# Neural-network predictions (not calculations)

ML-r²SCAN predicts that amorphous Zr–Al–Mo (64 at.% Zr, 19 at.% Al and 17 at.% Mo) (remark: a learned potential made the glass) has a formation energy of -0.05 eV per atom.
ML-r2SCAN+rVV10 gives amorphous SiSrMgOx (Si:Sr:Mg = 67:26:7) (remark: a learned potential made the glass) a formation energy of -3.10 eV per atom.
ML-r2SCAN+rVV10 gives amorphous Zr66Si26N8 at 2.292 g/cm³ (remark: a learned potential made the glass) a formation energy of -0.65 eV per atom.
ML-r²SCAN predicts that amorphous Co71Ca12Fe17 (remark: a learned potential made the glass) has a formation energy of 0.10 eV per atom.
ML-r2SCAN+rVV10 predicts that amorphous niobium scandium oxide (Sc/(Nb+Sc) = 0.06) (remark: a learned potential made the glass) has a formation energy of -2.89 eV per atom.
ML-r2SCAN+rVV10 predicts that amorphous LaAlSrOx (La:Al:Sr = 38:32:30) (remark: a learned potential made the glass) has a formation energy of -3.41 eV per atom.
ML-r2SCAN+rVV10 predicts that amorphous SnZnMgCaOx (Sn:Zn:Mg:Ca = 50:18:17:15) (remark: a learned potential made the glass) has a formation energy of -2.08 eV per atom.
ML-r2SCAN+rVV10 gives amorphous Bi73Zn27 oxide (remark: a learned potential made the glass) a formation energy of -1.31 eV per atom.
ML-r2SCAN+rVV10 gives amorphous SiZnAlOx (Si:Zn:Al = 60:20:20) (remark: a learned potential made the glass) a formation energy of -2.78 eV per atom.
ML-r2SCAN+rVV10 predicts that amorphous BaNaLuOx (Ba:Na:Lu = 47:36:17) (remark: a learned potential made the glass) has a formation energy of -2.64 eV per atom.
ML-r2SCAN+rVV10 predicts that amorphous Mo–Si–N–H (62 at.% Mo, 15 at.% Si, 16 at.% N and 7 at.% H, mass density 2.088 g cm⁻³) (remark: a learned potential made the glass) has a formation energy of 0.01 eV per atom.
ML-r2SCAN+rVV10 predicts that amorphous In69Nb19Bi12 oxide (remark: a learned potential made the glass) has a formation energy of -2.03 eV per atom.